Machine-learning estimates, not calculations

Calculations on Mo at the Zn position paired with a H interstitial defect (Mo_Zn–H_i) in zincblende ZnSe with surrogate HSE06 yield a binding energy (p-type limit, E_F = E_v, energy released on pairing) of -0.73 eV.

Calculations on Cl at the O position paired with P at the Ga position (Cl_O–P_Ga) in beta-Ga2O3 in No. 12 with ML-predicted HSE06 yield a binding energy (Cl_O^+ + P_Ga^2+ → (Cl_O-P_Ga)^3+, energy released on pairing) of -1.14 eV.

With ML-predicted HSE06, we obtain for C at the Al position paired with Mg at the Al position (C_Al–Mg_Al) in theta-Al2O3 a binding energy (C_Al^+ + Mg_Al^- → (C_Al-Mg_Al)^0, energy released on pairing) of 0.81 eV.

With estimated HSE06, we obtain for Be on Hf's site next to Se on O's site in HfZrO4 in Pc (an ordered alloy) a binding energy (Be_Hf^2- + Se_O^2+ → (Be_Hf-Se_O)^0, energy released on pairing) of 2.81 eV.

Calculations on Be at the Si position paired with a N interstitial defect (Be_Si–N_i) in 4H-SiC with ML-predicted HSE06 yield a binding energy (Be_Si^0 + N_i^2+ → (Be_Si-N_i)^2+, energy released on pairing) of 3.29 eV.

With estimated HSE06, we obtain for the vacancy paired with a N interstitial defect (Vac_Ge–N_i) in diamond-cubic Ge (remark: shallow levels aren't counted) a trap level E_t − E_v (−/2−) of 0.64 eV.

With ML-HSE06, we obtain for a Cl interstitial defect paired with a Ni interstitial defect (Cl_i–Ni_i) in c-Si a binding energy (neutral pair from neutral constituents, energy released on pairing) of 0.32 eV.

Calculations on W at the Sn position paired with an O vacancy defect (W_Sn–Vac_O) in rutile SnO2 with estimated HSE06 yield a binding energy (neutral pair from neutral constituents, energy released on pairing) of 0.54 eV.

With ML-HSE06, we obtain for a C interstitial defect paired with a Ni interstitial defect (C_i–Ni_i) in rutile GeO2 in No. 136 a binding energy (neutral pair from neutral constituents, energy released on pairing) of 1.34 eV.

With estimated HSE06, we obtain for Ca migration by the vacancy mechanism in Sc2O3 in Ia-3 (bixbyite, on Sc's site, paired with a vacancy of Sc, charge -4) a migration barrier of 2.56 eV.

Calculations on N at the Si position paired with a Ni interstitial defect (N_Si–Ni_i) in zincblende SiGe (compositionally ordered alloy) with surrogate HSE06 yield a binding energy (E_F = E_v + E_g/2, energy released on pairing) of 0.62 eV.

Calculations on In on Zn's site next to Nb on Zn's site in wurtzite ZnO in P63mc with ML-predicted HSE06 (remark: shallow levels aren't counted) yield a trap level E_t − E_v (4+/3+) of 1.1 eV.

With estimated HSE06, we obtain for Ge on Si's site next to Li on Si's site in Si2N2O in Cmc21 (remark: shallow levels aren't counted) a trap level E_t − E_v (2−/3−) of 3.13 eV.

Calculations on diffusion of interstitial Te in zircon-type HfSiO4 in No. 141 (q=-2) with estimated HSE06 yield a migration barrier of 0.6 eV.

With ML-HSE06, we obtain for I migration by the vacancy mechanism in AlN in P63mc (wurtzite, on N's site, paired with a vacancy of N, charge +3) a migration barrier of 4.55 eV.

With estimated HSE06, we obtain for Cl at the O position paired with Cu at the La position (Cl_O–Cu_La) in hexagonal La2O3 in No. 164 (remark: shallow levels aren't counted) a trap level E_t − E_v (3+/+) of 0.61 eV.